Machine-learning estimates, not calculations

| Formula | Symmetry | System | Theory | Remark | Result |
|---|---|---|---|---|---|
| ZrN | Fm-3m | Cd(N) diffusing via V(N), rock-salt | ML-r2SCAN | - | kinetic barrier to long-range diffusion 3.69 eV |
| wurtzite AlN | - | Sr_Al-Na_i complex | ML-HSE06 | shallow levels aren't counted | ε(+1/0) measured down from the conduction band edge 4.77 eV |